Approximate values from a learned model for known or invented materials.

body-centered cubic columbium, isolated Hf impurity; ML-r2SCAN; heat of solution from its element 0.28 eV
triclinic W2BaErO8 (P-1, triclinic); ML-r2SCAN; electronic permittivity 4.38
non-crystalline Si–La–Ta–O (17.9 at.% Si, 9.1 at.% La, 6.7 at.% Ta and 66.3 at.% O); an ML model of a learned potential; density 4.53 g/cm³
hexagonal ordered W0.875Mo0.125Se2 (P-6m2, hexagonal); ML-r2SCAN+D4; mean lattice thermal conductivity with one isotope of each element at 300 K by the Boltzmann equation in r2SCAN 39 W/(m K)
K2PdCl6(111) grown on BeSe(110); ML-r2SCAN+rVV10 with HSE06 band edges; valence offset (film less substrate) -1.41 eV
triclinic ordered Mg0.5Zn0.5In3AsSe4 (P1, triclinic); ML-r2SCAN+rVV10; hole mass 0.76 m_e
trigonal Mn2PbCl6 (P-31m, trigonal); ML-r2SCAN+U+rVV10; predicted band gap 3.96 eV
triclinic VK2Te2S (P-1, triclinic); ML-r2SCAN+rVV10; hole mass 5.3 m_e
LaIr5 contact to ZnSe(110); ML-r2SCAN; interface energy -0.49 J/m²
film of Y3Ge5(011) on rhombohedral LaAlO3(10-14); ML-r2SCAN+rVV10 with HSE06 band edges (remark: this method failed a lab check); electron barrier 1.30 eV
Si0.6In0.4O1.8–GaN interface; ML-r2SCAN with hybrid band edges (remark: a learned potential made the glass; this method failed a lab check); electron barrier 0.71 eV
monoclinic C14H13N5OMg (P21, monoclinic), N/O site exchange, charge: 0; ML-r2SCAN+rVV10; energy to exchange two nearby atoms 1.58 eV
tetragonal ordered Mg0.5Cd0.5Te (P-4m2, tetragonal), Na_Cd defect; an ML model of the study of a defect (r2SCAN+rVV10, against HSE06's band edges, with one trapped carrier's self-interaction removed) (remark: further charges may be stable); defect's formation energy in mid-gap, under the growth that favours it 0.46 eV
cubic CuPtSc (Ia-3d, cubic); ML-r2SCAN; bulk modulus 143 GPa
tetragonal FeSnSe3(0 0 1) (I4/m, tetragonal); ML-r2SCAN+U; ionization potential 5.46 eV
crystalline Ag3Mo/ZrO2 stack; ML-r2SCAN (remark: a learned potential made the glass; this method failed a lab check); effective work function 4.06 eV